Estimated by a model fitted to DFT

Task: estimate the surrogate r²SCAN+rVV10 result for I4/mmm NbGa3(101) on Pn-3m Ag2O(110) (remark: this method failed a lab check: work of separation).
Answer: work of separation 2.79 J/m²

Q: What does surrogate r²SCAN+rVV10 give for P63/mmc Dy(10-10) on Pm-3m PrHg(111)?
A: The work of separation is 2.18 J/m².

Q: What does surrogate r²SCAN+rVV10 give for a W (110)/YVO4 (100) (zircon type) stack (remark: this method failed a lab check: a work of adhesion's change between two substrates)?
A: The work of separation is 1.4 J/m².

Task: estimate the surrogate r²SCAN+rVV10 result for Au (111) on a ScF3 (110) substrate (remark: this method failed a lab check: work of separation).
Answer: work of separation 0.29 J/m²

Task: estimate the surrogate r²SCAN+rVV10 result for Fd-3m LaRu2(111) on Pa-3 MgSe2(100) (remark: this method failed a lab check: work of separation).
Answer: work of separation 2.8 J/m²

Task: estimate the surrogate r²SCAN+rVV10 result for YCu5 (10-10) on a Th2N2Te (102) substrate (remark: this method failed a lab check: work of separation).
Answer: work of separation 1.37 J/m²

Q: What does surrogate r²SCAN+rVV10 give for V8N (110) on a LaPb3 (110) substrate?
A: The work of separation is 2.46 J/m².

Q: What does surrogate r²SCAN+rVV10 give for I-4 Ni3P(100) on R3m GeTe(11-20) (remark: this method failed a lab check: work of separation)?
A: The work of separation is 1.92 J/m².

Task: estimate the surrogate r²SCAN+rVV10 result for Fd-3m Si(100) on Cmc21 Sr2Nb2O7(010).
Answer: work of separation 1.13 J/m²

Q: What does surrogate r²SCAN+rVV10 give for a La (111)/Ti2N (110) (anti-rutile type) stack (remark: this method has passed no lab check, and failed one on pairs that react)?
A: The work of separation is 2.51 J/m².

Task: estimate the surrogate r²SCAN+rVV10 result for TiB (101) on a KYS2 (10-14) substrate (remark: this method failed a lab check: work of separation).
Answer: work of separation 1.38 J/m²

Q: What does surrogate r²SCAN+rVV10 give for Cd(0001) on BaO(001) (rock salt structure) (remark: this method failed a lab check: a work of adhesion's change between two substrates)?
A: The work of separation is 0.66 J/m².

Task: estimate the surrogate r²SCAN+rVV10 result for MgWO4 (110) on a SiO2 (001) (P4_12_12) substrate.
Answer: work of separation 2.04 J/m²

Task: estimate the surrogate r²SCAN+rVV10 result for KLaO2 (10-14) on a Sc2S3 (001) substrate.
Answer: work of separation 0.95 J/m²

Q: What does surrogate r²SCAN+rVV10 give for NiSi2 (111) on a SiO2 (101) (P4_12_12) substrate (remark: this method failed a lab check: work of separation)?
A: The work of separation is 2.15 J/m².

Task: estimate the surrogate r²SCAN+rVV10 result for a Pb (001)/Sr-terminated SrMoO3 (001) (cubic perovskite type) stack (remark: this method has passed no lab check, and failed one on pairs that react).
Answer: work of separation 0.7 J/m²